# Output of a DFT surrogate for real and hypothetical materials

Ga5Al7O16 (space group R3m), neutral point defect V_Ga, gallium-rich environment / ML-r²SCAN / defect formation enthalpy ΔH_f: 0.34 eV
Na3LaU2Te6 (space group C2/m), neutral Na vacancy, Na-rich / ML-r2SCAN+rVV10 / defect formation enthalpy ΔH_f: 1.65 eV
SnS (space group P41212), S vacancy / ML-HSE (remark: further charges may be stable) / acceptor level (0/-) above E_v: 1.05 eV
Tl3Sr2PaSe6 (space group C2/m), point defect Sr_Tl / ML-HSE (remark: further charges may be stable) / acceptor level (0/-) above E_v: 1.95 eV
Ir(111)/CoO-terminated PtCoO2(01−11) / ML-r2SCAN+rVV10 (remark: this method failed a lab check) / ideal work of separation: 2.62 J m⁻²
cubic C(111)/YI3(0001) interface / ML-r2SCAN+rVV10 (remark: this method failed a lab check) / ideal work of separation: 0.21 J m⁻²
Nb(110)/TiNiSn(110) interface / ML-r2SCAN+rVV10 (remark: this method failed a lab check) / ideal work of separation: 3.91 J m⁻²
Ta3TiCu4Sn4 (space group P4mm) / ML-r2SCAN+rVV10 / formation energy: -0.06 eV per atom
P63/mmc Sm(0001) on R-3m Ca2AsI(10-14) / ML-r2SCAN+rVV10 with HSE06 band edges (remark: this method failed a lab check; 4f levels left out) / Schottky barrier height for electrons: 0.27 eV
amorphous Zr78Ni15K7 oxide / ML-r²SCAN (remark: a learned potential made the glass) / ε(0): 21.4
a-Si–Sr–Sc–Ti–O–N (20.5 at.% Si, 9.8 at.% Sr, 7.9 at.% Sc, 1.2 at.% Ti, 52.2 at.% O and 8.5 at.% N) / ML-r²SCAN (remark: a learned potential made the glass) / per-atom formation energy: -2.95 eV per atom
In2S3 (space group C2/m), point defect B_S / ML-HSE (remark: further charges may be stable) / acceptor level (0/-) above E_v: 1.45 eV